InxGa1−xAs (x = 0.5625)/In0.1875Al0.8125As0.8125Sb0.1875 interface, coherently strained to (110)-oriented In0.5Al0.5As by ML-HSE06 with spin–orbit coupling (remark: this method failed a lab check) -> conduction band offset of In0.1875Al0.8125As0.8125Sb0.1875 with respect to In0.5625Ga0.4375As 0.89 eV
Hg0.3125Zn0.6875Se/In0.6875Al0.3125As0.75Sb0.25 on InP(001) by ML-HSE06 with spin–orbit coupling (remark: this method failed a lab check) -> conduction band offset of In0.6875Al0.3125As0.75Sb0.25 with respect to Hg0.3125Zn0.6875Se 0.31 eV
cadmium selenide/In0.1875Al0.8125As0.375Sb0.625 interface, coherently strained to (110)-oriented GaSb by ML-HSE06 with spin–orbit coupling (remark: this method failed a lab check) -> conduction band offset of In0.1875Al0.8125As0.375Sb0.625 with respect to CdSe 1.15 eV
InxAl1−xP (x = 0.6875)/In0.25Al0.75As0.3125P0.6875 interface, coherently strained to (110)-oriented InP by ML-HSE06 with spin–orbit coupling (remark: this method failed a lab check) -> conduction band offset of In0.25Al0.75As0.3125P0.6875 with respect to In0.6875Al0.3125P 0.01 eV
In0.75Al0.25As0.5P0.5/InAs0.5P0.5 on InP(001) by ML-HSE06 with spin–orbit coupling (remark: this method failed a lab check) -> conduction band offset of InAs0.5P0.5 with respect to In0.75Al0.25As0.5P0.5 -0.34 eV
Hg0.5625Zn0.3125Cd0.125S0.125Se0.875/In0.625Ga0.375As0.8125Sb0.1875 interface, coherently strained to (001)-oriented InAs by ML-HSE06 with spin–orbit coupling (remark: this method failed a lab check) -> conduction band offset of In0.625Ga0.375As0.8125Sb0.1875 with respect to Hg0.5625Zn0.3125Cd0.125S0.125Se0.875 0.24 eV
ZnxCd1−xSe (x = 0.1875)/CdxMg1−xSe (x = 0.125) interface, coherently strained to (001)-oriented InP by ML-HSE06 with spin–orbit coupling (remark: this method failed a lab check) -> conduction band offset of Cd0.125Mg0.875Se with respect to Zn0.1875Cd0.8125Se 0.98 eV
HgxMg1−xS (x = 0.125)/AlxGa1−xAs (x = 0.125) interface, coherently strained to (110)-oriented Ge by ML-HSE06 with spin–orbit coupling (remark: this method failed a lab check) -> conduction band offset of Al0.125Ga0.875As with respect to Hg0.125Mg0.875S 0.09 eV
Hg0.25Zn0.75Se0.9375Te0.0625/InxAl1−xAs (x = 0.0625) interface, coherently strained to (001)-oriented GaSb by ML-HSE06 with spin–orbit coupling (remark: this method failed a lab check) -> conduction band offset of In0.0625Al0.9375As with respect to Hg0.25Zn0.75Se0.9375Te0.0625 0.60 eV
gallium arsenide/In0.125Al0.875As0.125P0.875 interface, coherently strained to (001)-oriented GaAs by ML-HSE06 with spin–orbit coupling (remark: this method failed a lab check) -> conduction band offset of In0.125Al0.875As0.125P0.875 with respect to GaAs -0.16 eV
gallium antimonide/Hg0.1875Zn0.4375Mg0.375Se interface, coherently strained to (001)-oriented InP by ML-HSE06 with spin–orbit coupling (remark: this method failed a lab check) -> conduction band offset of Hg0.1875Zn0.4375Mg0.375Se with respect to GaSb -0.51 eV
HgxCd1−xTe (x = 0.5)/CdxMg1−xTe (x = 0.6875) interface, coherently strained to (110)-oriented CdTe by ML-HSE06 with spin–orbit coupling (remark: this method failed a lab check) -> conduction band offset of Cd0.6875Mg0.3125Te with respect to Hg0.5Cd0.5Te 0.86 eV